Estimated by a model fitted to DFT

Compound; Method; Remark; Ideal work of separation (W_sep) [J/m2]
P2₁/c MoO₂(010) on top of P2₁2₁2 As₂SO₆(001); surrogate r2SCAN+rVV10; this method failed a lab check: work of separation; 0.53
P6/mmm ThNi₂(10-11) on top of Fd-3m YPt₂(110); surrogate r2SCAN+rVV10; -; 3.44